Values estimated by a neural network (not calculations).

formula	symmetry	case	method	median speed (heat carriers) [km/s]
ZnHgPtRhF12	P-1	at 300 K	ML-r2SCAN+U	1.77
orthorhombic GaSi2As	Pmn2_1	at 300 K	ML-r2SCAN+rVV10	3.08
orthorhombic Ca4As2Te	Pnma	at 300 K	ML-r2SCAN+rVV10	2.19
orthorhombic K5Cu3O4	Cmcm	at 300 K	ML-DFT (r2SCAN)	1.88
tetragonal Zn2InGaSe4	I-42m	at 300 K	ML-r2SCAN+rVV10	1.78
orthorhombic SmInO3	-	at 300 K	ML-r2SCAN+U	2.54
monoclinic Er(SO3)F	P2_1	at 300 K	ML-DFT (r2SCAN)	2.54
orthorhombic Li3TaSe2S2	Cmm2	at 300 K	ML-r2SCAN+rVV10	1.64
Mg6Ag4Ge10As5P15	Pmn21	at 300 K	ML-DFT (r2SCAN)	2.20
triclinic bismuth cobaltite (BiCoO3)	P-1	at 300 K	ML-r2SCAN+U	2.00
trigonal HfCdBr6	P3	at 300 K	ML-r2SCAN+U+rVV10	1.29
Sr6Lu2Sc4S9O6	C2/m	at 300 K	ML-DFT (r2SCAN)	2.63
Na3Ca3AlN4	Cm	at 300 K	ML-r2SCAN+rVV10	3.59
orthorhombic Sr2BeAs2	Cmc2_1	at 300 K	ML-r2SCAN+rVV10	2.22
triclinic Dy3YP4S16	P-1	at 300 K	ML-r2SCAN+rVV10	2.04
rhombohedral LaCr(BO3)2	R-3	at 300 K	ML-r2SCAN+U	3.09